Estimated by a model fitted to DFT

Compound & Symmetry & System & Method & Result \\
\hline
h-BN & P63/mmc & Ti_B–Re_B & estimated HSE06 & binding energy of the complex for EF at midgap (positive means attraction) 1.1 eV \\
wurtzite ZnO & - & Ti_Zn–In_Zn & ML-estimated HSE06 & binding energy of the complex for In_Zn[+] + Ti_Zn[+] ⇌ (In_Zn–Ti_Zn)[2+] (positive means attraction) -0.46 eV \\
α-Al2O3 & - & H_i–Li_Al & ML-estimated HSE06 & binding energy of the complex for EF at the VBM (positive means attraction) 0.37 eV \\
rhombohedral perovskite LaAlO3 & - & Mo_La–C_Al & ML-estimated HSE06 & binding energy of the complex for C_Al[-] + Mo_La[0] ⇌ (C_Al–Mo_La)[-] (positive means attraction) 1.27 eV \\
wurtzite GaN & P63mc & P on N's site next to Y on Ga's site & ML-estimated HSE06 & binding energy of the complex for P_N[0] + Y_Ga[0] ⇌ (P_N–Y_Ga)[0] (positive means attraction) -0.44 eV \\
molybdenite (MoS2) & P63/mmc & C_S–As_S & estimated HSE06 & binding energy of the complex for As_S[-] + C_S[0] ⇌ (As_S–C_S)[-] (positive means attraction) 0.63 eV \\
monoclinic Ga2O3 & - & F_O–Ba_Ga & ML-HSE06 & binding energy of the complex for EF at midgap (positive means attraction) 1.06 eV \\
diamond cubic Si & Fd-3m & Fe on Si's site next to interstitial Fe & estimated HSE06 & binding energy of the complex for EF at the CBM (positive means attraction) 0.51 eV \\
zinc-blende InP & F-43m & As on In's site next to Ti on In's site & surrogate HSE06 & binding energy of the complex for neutral pair from neutral constituents (positive means attraction) 0.19 eV \\
wurtzite AlN & P63mc & Ga on N's site next to Zn on Al's site & ML-HSE06 & binding energy of the complex for Ga_N[2+] + Zn_Al[-] ⇌ (Ga_N–Zn_Al)[+] (positive means attraction) 2.2 eV \\
ZrSiO4 & I41/amd & Sc on Zr's site next to interstitial H & surrogate HSE06 & binding energy of the complex for EF at the VBM (positive means attraction) 0.12 eV \\
bixbyite In2O3 & Ia-3 & Ba on In's site next to interstitial Be & ML-predicted HSE06 & binding energy of the complex for Fermi level at the host's own trapped hole's level (positive means attraction) 0.11 eV \\
4H-SiC & P63mc & Sn on C's site next to interstitial Co & ML-estimated HSE06 & binding energy of the complex for Sn_C[+] + Co_i[+] ⇌ (Sn_C–Co_i)[2+] (positive means attraction) 0.38 eV \\
HfO2 & Pca21 & Sn on Hf's site next to Ta on Hf's site & ML-HSE06 & binding energy of the complex for Sn_Hf[2-] + Ta_Hf[5-] ⇌ (Sn_Hf–Ta_Hf)[7-] (positive means attraction) -0.97 eV \\
α-quartz GeO2 & P3121 & vacancy of Ge next to a vacancy of Ge & estimated HSE06 & binding energy of the complex for V_Ge[-] + V_Ge[0] ⇌ (V_Ge–V_Ge)[-] (positive means attraction) 2.45 eV \\
zincblende GaAs & - & C_i–Sr_Ga & ML-estimated HSE06 & binding energy of the complex for neutral pair from neutral constituents (positive means attraction) 1.01 eV \\